a-Si-Sr-O-N (cation ratio Si:Sr = 83:17, N/(N+O) = 0.35) was studied in ML-r2SCAN meta-GGA (remark: a learned potential made the glass), where its ΔE_form equals -2.27 eV atom⁻¹.
a-Sc-Si-La-O-N (cation ratio Sc:Si:La = 51:36:13, N/(N+O) = 0.38) was studied in ML-r2SCAN meta-GGA (remark: a learned potential made the glass), where its ΔE_form equals -2.64 eV atom⁻¹.
Within ML-r²SCAN+D3, a-Mg–Ge–Te–Se (30 at.% Mg, 15 at.% Ge, 9 at.% Te and 46 at.% Se) (remark: a learned potential made the glass) is found to have a ΔE_form of -0.77 eV atom⁻¹.
a-Y-Si-O-N (cation ratio Y:Si = 76:24, N/(N+O) = 0.29) was studied in ML-r2SCAN meta-GGA (remark: a learned potential made the glass), where its ΔE_form equals -2.92 eV atom⁻¹.
a-La0.55Si0.31Ta0.14Ox was studied in ML-r2SCAN meta-GGA (remark: a learned potential made the glass), where its ΔE_form equals -3.41 eV atom⁻¹.
Within ML-r2SCAN meta-GGA, amorphous Sb74La26 oxide (remark: a learned potential made the glass) is found to have a ΔE_form of -2.20 eV atom⁻¹.
a-Ga–Ge–Sb–Te (27 at.% Ga, 38 at.% Ge, 6 at.% Sb and 29 at.% Te) was studied in ML-r²SCAN+D3 (remark: a learned potential made the glass), where its ΔE_form equals -0.12 eV atom⁻¹.
a-As–Te–Se (18 at.% As, 59 at.% Te and 23 at.% Se) was studied in ML-r²SCAN+D3 (remark: a learned potential made the glass), where its ΔE_form equals 0.09 eV atom⁻¹.
Within ML-r²SCAN+D3, a-Sb–Te–Se (23 at.% Sb, 68 at.% Te and 9 at.% Se) (remark: a learned potential made the glass) is found to have a ΔE_form of 0.02 eV atom⁻¹.
Within ML-r²SCAN+D3, a-Si–As–Sb–Te–S (19 at.% Si, 8 at.% As, 31 at.% Sb, 14 at.% Te and 28 at.% S) (remark: a learned potential made the glass) is found to have a ΔE_form of -0.18 eV atom⁻¹.
amorphous Sb23Ga12S65 was studied in ML-r²SCAN+D3 (remark: a learned potential made the glass), where its ΔE_form equals -0.30 eV atom⁻¹.
amorphous Si49La18Al19Y14 oxide was studied in ML-r2SCAN meta-GGA (remark: a learned potential made the glass), where its ΔE_form equals -3.25 eV atom⁻¹.
Within ML-r²SCAN+D3, a-Ge–Si–As–S (17 at.% Ge, 33 at.% Si, 8 at.% As and 42 at.% S) (remark: a learned potential made the glass) is found to have a ΔE_form of -0.28 eV atom⁻¹.
Within ML-r²SCAN+D3, a-Ge–Si–Te (8 at.% Ge, 17 at.% Si and 75 at.% Te) (remark: a learned potential made the glass) is found to have a ΔE_form of 0.06 eV atom⁻¹.
Within ML-r²SCAN+D3, a-As–Sb–S (51 at.% As, 13 at.% Sb and 36 at.% S) (remark: a learned potential made the glass) is found to have a ΔE_form of 0.00 eV atom⁻¹.
a-Ge–Si–S (11 at.% Ge, 19 at.% Si and 70 at.% S) was studied in ML-r²SCAN+D3 (remark: a learned potential made the glass), where its ΔE_form equals -0.45 eV atom⁻¹.